Estimated by a model fitted to DFT

Compound & Symmetry & System & Method & Remark & Result \\
\hline
monoclinic HfO2 & - & Co_i-Cr_i complex & ML-HSE06 & - & binding energy of the -2 complex 0.47 eV \\
zinc-blende SiGe & - & Al_Ge-Sn_Ge pair, an ordered alloy & ML-HSE06 & - & defect-pair binding energy for Al_Ge(-1) + Sn_Ge(0) → Al_Ge–Sn_Ge(-1) 0 eV \\
β-Ga2O3 & C2/m & C on O's site next to interstitial O & ML-estimated HSE06 & - & binding energy (positive if they attract) (Fermi level at mid-gap) 3.11 eV \\
wurtzite ZnO & - & N at an interstitial site adjacent to Cl at a site normally held by O & surrogate HSE06 & - & binding energy (positive if they attract) (Cl_O(+1) + N_i(-1) → Cl_O–N_i(0)) 0.59 eV \\
Hf0.5Zr0.5O2 in hafnia's polar orthorhombic form, with Hf and Zr in alternate (001) planes & - & Ba_Hf-Si_Hf complex & estimated HSE06 & shallow levels aren't counted & CBM-referenced depth of ε(0/-2) 3.72 eV \\
TiN & Fm-3m & Nb hopping via vacancies, rock-salt, on N's site, paired with a vacancy of N & ML-estimated r2SCAN & - & kinetic barrier to long-range diffusion 3.86 eV \\
SiC & - & He atom at an interstitial site [+2], 4H & ML-estimated r2SCAN & - & migration enthalpy 2.1 eV \\
diamond cubic Si & - & nearest-neighbor pair of a Na_i interstitial and a vacant Si site & ML-predicted HSE06 & - & complex binding energy, v_Si(-2) + Na_i(+1) + e⁻ → v_Si–Na_i(-2) 1.46 eV \\
rutile SnO2 & - & Nb occupying one Sn site next to the Na-on-Sn substitution & surrogate HSE06 & shallow levels aren't counted & +2/+1 charge-state transition energy above the VBM 0.04 eV \\
wurtzite AlN & - & hafnium on the aluminum site beside arsenic substituting for nitrogen & estimated HSE06 & shallow levels aren't counted & energy of the +2/+1 transition above the valence band top 0.74 eV \\
diamond & - & Ti on the C sublattice and one Mg atom in place of a host C atom side by side & estimated HSE06 & - & binding energy associated with Mg_C(-2) + Ti_C(0) → Mg_C–Ti_C(-2) 0.74 eV \\
alpha-Al2O3 & - & complex of magnesium substituting for aluminum and an extra, interstitial fluorine atom & estimated HSE06 & - & binding energy associated with Mg_Al(0) + F_i(+1) → Mg_Al–F_i(+1) 0.71 eV \\